Machine-learning estimates

ML-r2SCAN+SOC predicts that ZrSn(AsO$_4$)$_2$ in C2/m, #12 has a SOC-corrected r2SCAN band gap of 3.62 eV.

ML-r2SCAN+SOC gives GaLiRb<sub>2</sub>O<sub>3</sub> in Cmme, orthorhombic a SOC-corrected r2SCAN band gap of 3.84 eV.

ML-r2SCAN+SOC gives Ba3TiNb4O15 in P4bm a SOC-corrected r2SCAN band gap of 2.61 eV.

ML-r2SCAN+SOC predicts that Sr2SeS in R-3m has a SOC-corrected r2SCAN band gap of 2.56 eV.

ML-r2SCAN+SOC gives Ge3TeSeS in P2_1/m a SOC-corrected r2SCAN band gap of 0.47 eV.

ML-r2SCAN+SOC gives K2LiInN2 in Ibam a SOC-corrected r2SCAN band gap of 1.59 eV.

ML-r2SCAN+SOC gives PdAg<sub>2</sub>Nb<sub>13</sub>RbO<sub>35</sub> in P2<sub>1</sub>2<sub>1</sub>2<sub>1</sub>, orthorhombic a SOC-corrected r2SCAN band gap of 1.32 eV.

ML-r2SCAN+SOC gives Bi<sub>6</sub>Ca<sub>4</sub>Te<sub>13</sub> in Pmmn, orthorhombic a SOC-corrected r2SCAN band gap of 0.13 eV.

ML-r2SCAN+SOC gives Ca<sub>3</sub>Li<sub>6</sub>Na<sub>2</sub>I<sub>12</sub>Br<sub>6</sub> in C2, monoclinic a SOC-corrected r2SCAN band gap of 1.57 eV.

ML-r2SCAN+SOC gives KHSeO<sub>4</sub> in P2<sub>1</sub>2<sub>1</sub>2<sub>1</sub>, orthorhombic a SOC-corrected r2SCAN band gap of 4.75 eV.

ML-r2SCAN+SOC gives CaSiP<sub>2</sub>O<sub>8</sub> in P1, triclinic a SOC-corrected r2SCAN band gap of 6.45 eV.

ML-r2SCAN+SOC predicts that SnTe<sub>3</sub>O<sub>8</sub> in Ia-3, cubic has a SOC-corrected r2SCAN band gap of 3.84 eV.

ML-r2SCAN+SOC predicts that Ca3Sn2O7 in Pbcn has a SOC-corrected r2SCAN band gap of 3.50 eV.

ML-r2SCAN+SOC gives TaBa<sub>2</sub>O<sub>5</sub> in Pnma, orthorhombic a SOC-corrected r2SCAN band gap of 0.59 eV.

ML-r2SCAN+SOC predicts that CdNa<sub>2</sub>Cl<sub>4</sub> in P3, trigonal has a SOC-corrected r2SCAN band gap of 4.38 eV.

ML-r2SCAN+SOC predicts that C<sub>30</sub>H<sub>38</sub>S<sub>12</sub> in P-1, triclinic has a SOC-corrected r2SCAN band gap of 1.31 eV.